ML estimates for possibly hypothetical materials:

Task: estimate the ML-r²SCAN+rVV10 result for YTaO4(010) covered by CuZn(110) (remark: this method failed a lab check).
Answer: interface separation energy 0.53 J/m2

Q: What does ML-r²SCAN+rVV10 with HSE06 band edges give for I-42d SiO2(101) on Pn-3m Cu2O(110), fit 2?
A: The valence band offset (SiO2 relative to Cu2O) is -3.84 eV.